Output of a DFT surrogate for materials that may not exist (not first-principles results).

Sm3CoInS7 (space group P63) | ML-r2SCAN meta-GGA | electron mass (along c) 3.4 m_e